formula & space group & method & valence band DOS mass [m_e] \\
\hline
HgCd2S3 & Cc & ML-r²SCAN+rVV10 & 1.62 \\
Ga7AlAs8 & F-43m & ML-r²SCAN & 1.40 \\
C3H6ClSi3 & P21/c, #14 & ML-r²SCAN+rVV10 & 6.4 \\
Cr4Mn2O17Te4W & P-1, #2 & ML-r²SCAN+U & 7.7 \\
HfNp2Rb2S6 & C2/m, #12 & ML-r²SCAN+rVV10 & 3.22 \\
In6Na2P5Rb4Sb3 & P21212, #18 & ML-r²SCAN+rVV10 & 1.41 \\
Ba2FSiTe3 & P4/nmm, #129 & ML-r²SCAN+U & 2.25 \\
CsFeAs2O7 & P-1 & ML-r²SCAN+U & 10.8 \\